Estimates, from a fitted model

# ML-estimated volume per atom V₀ [Å³]; ML-estimated Debye temperature [kelvin]; ML-estimated thermal conductivity κ [W/(m K)]; ML-estimated melting temperature [kelvins]
HoFe3Pb1.25Ca0.75O8 is 12.2 408 2.71 1582
KH4C6NO3 is 11.1 296 1.87 548
MnPd(SeO3)2 is 14.2 262 2.72 918
AgH6ClO2 is 10.9 234 0.95 419
monoclinic Cs2KTbF6 (#14) is 21 226 1.02 1263
W6Cl2O11 is 13.4 301 8.9 1664
Li2Cr4O13 is 13.3 316 3.06 630
Tl4P5O10 is 17.5 196 1.92 757